| Formula | Space group | Theory | Hydrostatic bulk modulus [GPa] |
|---|---|---|---|
| arsenious sulfide | I2₁3 | ML-r2SCAN+rVV10 | 11 |
| ordered Hf₀.₅Ti₀.₅Ni₂ | F4̄3m | ML-r2SCAN meta-GGA | 195 |
| La2ScInO | P4/mmm | ML-r2SCAN meta-GGA | 74 |
| Mg₂PtCuO₆ | R3 | ML-r2SCAN meta-GGA | 160 |